Estimates for ideal, clean interfaces

crystal & method & remark & work of separation [J m-2] \\
\hline
orthorhombic CoB(110) deposited on orthorhombic LaScO3(001) & ML-predicted r2SCAN+rVV10 & this method failed a lab check: work of separation & 2.4 \\
Im-3m Fe(100) on Fm-3m Co2MnSi(110) & ML-predicted r2SCAN+rVV10 & - & 4.38 \\
pyrochlore Bi2Ru2O7(111) deposited on rhombohedral As(0001) & ML-predicted r2SCAN+rVV10 & - & 1.05 \\
orthorhombic TiGe2(010) deposited on cubic VH2(111) & ML-predicted r2SCAN+rVV10 & - & 2.29 \\